Within ML-DD-r²SCANH with spin-orbit coupling, Hg<sub>2</sub>NbO<sub>3</sub> (P-1, No. 2) is found to have a difference between the lowest direct and fundamental band gaps (E<sub>dir</sub> − E<sub>g</sub>) in DD-r2SCANH of 0.470 eV.
Within ML-DD-r²SCANH with spin-orbit coupling, As<sub>4</sub>GaKSi<sub>2</sub> (P-42c, No. 112) is found to have a difference between the lowest direct and fundamental band gaps (E<sub>dir</sub> − E<sub>g</sub>) in DD-r2SCANH of 0.009 eV.
Within ML-DD-r²SCANH with spin-orbit coupling, Ag<sub>6</sub>In<sub>6</sub>S<sub>2</sub>SeTe<sub>9</sub> (C2, No. 5) is found to have a difference between the lowest direct and fundamental band gaps (E<sub>dir</sub> − E<sub>g</sub>) in DD-r2SCANH of 0.000 eV.
Br<sub>4</sub>Cl<sub>3</sub>Nb<sub>3</sub>Te (P3m1, No. 156) was studied in ML-DD-r²SCANH with spin-orbit coupling, where its difference between the lowest direct and fundamental band gaps (E<sub>dir</sub> − E<sub>g</sub>) in DD-r2SCANH equals 0.001 eV.
Within ML-DD-r²SCANH with spin-orbit coupling, Al<sub>17</sub>O<sub>38</sub>Pb<sub>6</sub>Sb<sub>3</sub> (P3m1, No. 156) is found to have a difference between the lowest direct and fundamental band gaps (E<sub>dir</sub> − E<sub>g</sub>) in DD-r2SCANH of 0.125 eV.
CsPaS<sub>3</sub> (Pm-3m, No. 221) was studied in ML-DD-r²SCANH with spin-orbit coupling, where its difference between the lowest direct and fundamental band gaps (E<sub>dir</sub> − E<sub>g</sub>) in DD-r2SCANH equals 0.004 eV.
Within ML-DD-r²SCANH with spin-orbit coupling, Tl4SnGe2Au4S10 (Cc) is found to have a difference between the lowest direct and fundamental band gaps (E<sub>dir</sub> − E<sub>g</sub>) in DD-r2SCANH of 0.098 eV.
Cr<sub>3</sub>Te<sub>6</sub>Y (P2<sub>1</sub>/m, No. 11) was studied in ML-DD-r²SCANH with spin-orbit coupling, where its difference between the lowest direct and fundamental band gaps (E<sub>dir</sub> − E<sub>g</sub>) in DD-r2SCANH equals 0.110 eV.
CaN<sub>6</sub>SiZn (Cmce, No. 64) was studied in ML-DD-r²SCANH with spin-orbit coupling, where its difference between the lowest direct and fundamental band gaps (E<sub>dir</sub> − E<sub>g</sub>) in DD-r2SCANH equals 0.047 eV.
GdH<sub>9</sub>Zn<sub>3</sub> (P2<sub>1</sub>/m, No. 11) was studied in ML-DD-r²SCANH with spin-orbit coupling, where its difference between the lowest direct and fundamental band gaps (E<sub>dir</sub> − E<sub>g</sub>) in DD-r2SCANH equals 0.126 eV.
AsK<sub>3</sub>Se<sub>3</sub> (P2<sub>1</sub>3, No. 198) was studied in ML-DD-r²SCANH with spin-orbit coupling, where its difference between the lowest direct and fundamental band gaps (E<sub>dir</sub> − E<sub>g</sub>) in DD-r2SCANH equals 0.011 eV.
Within ML-DD-r²SCANH with spin-orbit coupling, SbSe<sub>2</sub> (C2/m, No. 12) is found to have a difference between the lowest direct and fundamental band gaps (E<sub>dir</sub> − E<sub>g</sub>) in DD-r2SCANH of 0.077 eV.
Within ML-DD-r²SCANH with spin-orbit coupling, Ag<sub>2</sub>MgSSe<sub>3</sub>Si (Cm, No. 8) is found to have a difference between the lowest direct and fundamental band gaps (E<sub>dir</sub> − E<sub>g</sub>) in DD-r2SCANH of 0.026 eV.
Ba<sub>7</sub>Li<sub>7</sub>Sb<sub>7</sub>Te<sub>25</sub>V (Pm, No. 6) was studied in ML-DD-r²SCANH with spin-orbit coupling, where its difference between the lowest direct and fundamental band gaps (E<sub>dir</sub> − E<sub>g</sub>) in DD-r2SCANH equals 0.044 eV.
C<sub>13</sub>H<sub>9</sub>ClF<sub>5</sub>N (Pc, No. 7) was studied in ML-DD-r²SCANH with spin-orbit coupling, where its difference between the lowest direct and fundamental band gaps (E<sub>dir</sub> − E<sub>g</sub>) in DD-r2SCANH equals 0.038 eV.
Within ML-DD-r²SCANH with spin-orbit coupling, CsNiP3O9 (R3) is found to have a difference between the lowest direct and fundamental band gaps (E<sub>dir</sub> − E<sub>g</sub>) in DD-r2SCANH of 0.026 eV.
F<sub>6</sub>GeZn (P4/mbm, No. 127) was studied in ML-DD-r²SCANH with spin-orbit coupling, where its difference between the lowest direct and fundamental band gaps (E<sub>dir</sub> − E<sub>g</sub>) in DD-r2SCANH equals 0.000 eV.
Within ML-DD-r²SCANH with spin-orbit coupling, Mg3Te2S (Cc) is found to have a difference between the lowest direct and fundamental band gaps (E<sub>dir</sub> − E<sub>g</sub>) in DD-r2SCANH of 0.000 eV.
BeN<sub>2</sub> (Pnnm, No. 58) was studied in ML-DD-r²SCANH with spin-orbit coupling, where its difference between the lowest direct and fundamental band gaps (E<sub>dir</sub> − E<sub>g</sub>) in DD-r2SCANH equals 0.063 eV.
CdAl4As4S (R3m) was studied in ML-DD-r²SCANH with spin-orbit coupling, where its difference between the lowest direct and fundamental band gaps (E<sub>dir</sub> − E<sub>g</sub>) in DD-r2SCANH equals 0.181 eV.
Within ML-DD-r²SCANH with spin-orbit coupling, AlMgS<sub>4</sub>Si<sub>2</sub> (Pc, No. 7) is found to have a difference between the lowest direct and fundamental band gaps (E<sub>dir</sub> − E<sub>g</sub>) in DD-r2SCANH of 0.136 eV.
Within ML-DD-r²SCANH with spin-orbit coupling, AcAlO<sub>3</sub> (R-3c, No. 167) is found to have a difference between the lowest direct and fundamental band gaps (E<sub>dir</sub> − E<sub>g</sub>) in DD-r2SCANH of 0.003 eV.
Within ML-DD-r²SCANH with spin-orbit coupling, HgSe<sub>4</sub>Zn<sub>3</sub> (P-43m, No. 215) is found to have a difference between the lowest direct and fundamental band gaps (E<sub>dir</sub> − E<sub>g</sub>) in DD-r2SCANH of 0.000 eV.
Within ML-DD-r²SCANH with spin-orbit coupling, Cd<sub>5</sub>Mg<sub>7</sub>O<sub>12</sub> (P-3m1, No. 164) is found to have a difference between the lowest direct and fundamental band gaps (E<sub>dir</sub> − E<sub>g</sub>) in DD-r2SCANH of 0.050 eV.
AgScSe<sub>2</sub> (Pnma, No. 62) was studied in ML-DD-r²SCANH with spin-orbit coupling, where its difference between the lowest direct and fundamental band gaps (E<sub>dir</sub> − E<sub>g</sub>) in DD-r2SCANH equals 0.192 eV.
O<sub>11</sub>Se<sub>2</sub>V<sub>2</sub> (C2/c, No. 15) was studied in ML-DD-r²SCANH with spin-orbit coupling, where its difference between the lowest direct and fundamental band gaps (E<sub>dir</sub> − E<sub>g</sub>) in DD-r2SCANH equals 0.024 eV.
Cu<sub>2</sub>Ga<sub>2</sub>Se<sub>3</sub>Te (C2, No. 5) was studied in ML-DD-r²SCANH with spin-orbit coupling, where its difference between the lowest direct and fundamental band gaps (E<sub>dir</sub> − E<sub>g</sub>) in DD-r2SCANH equals 0.000 eV.
Ac<sub>4</sub>FO<sub>4</sub>Sb (Cmmm, No. 65) was studied in ML-DD-r²SCANH with spin-orbit coupling, where its difference between the lowest direct and fundamental band gaps (E<sub>dir</sub> − E<sub>g</sub>) in DD-r2SCANH equals 0.031 eV.
Within ML-DD-r²SCANH with spin-orbit coupling, Mg<sub>3</sub>Mo<sub>8</sub>O<sub>28</sub>Sr (Pa-3, No. 205) is found to have a difference between the lowest direct and fundamental band gaps (E<sub>dir</sub> − E<sub>g</sub>) in DD-r2SCANH of 0.006 eV.
O<sub>13</sub>Se<sub>4</sub>Ta<sub>2</sub> (Pc, No. 7) was studied in ML-DD-r²SCANH with spin-orbit coupling, where its difference between the lowest direct and fundamental band gaps (E<sub>dir</sub> − E<sub>g</sub>) in DD-r2SCANH equals 0.023 eV.
Mg<sub>2</sub>O<sub>8</sub>W<sub>3</sub> (P6<sub>3</sub>mc, No. 186) was studied in ML-DD-r²SCANH with spin-orbit coupling, where its difference between the lowest direct and fundamental band gaps (E<sub>dir</sub> − E<sub>g</sub>) in DD-r2SCANH equals 0.046 eV.
AlBa<sub>2</sub>O<sub>6</sub>Ta (Fm-3m, No. 225) was studied in ML-DD-r²SCANH with spin-orbit coupling, where its difference between the lowest direct and fundamental band gaps (E<sub>dir</sub> − E<sub>g</sub>) in DD-r2SCANH equals 0.006 eV.